The reference value for the ML-estimated band gap of ZrS1.96Se0.04 (space group P-3m1, no. 164) is 1.94 eV.
The reference value for the ML-estimated band gap of C2H5P3N4SBr4 is 3.70 eV.